A fitted model's guesses for real and hypothetical materials (not simulated directly)

Calculations on Se0.41In0.37S0.22 glass with ML-r2SCAN+rVV10 (remark: a learned potential made the glass) yield a modulus of elasticity of 34.9 GPa.
Calculations on a (211) slab of SnAg2Br4 (Im-3m) with ML-r2SCAN+rVV10 yield a surface energy of 0.23 J/m^2.